Surrogate-model predictions (not calculations)

When non-crystalline cobalt-silicon-phosphorus (73 at.% Co, 11 at.% Si and 16 at.% P) is calculated with ML-r2SCAN meta-GGA (remark: a learned potential made the glass), the formation energy per atom is -0.15 eV per atom.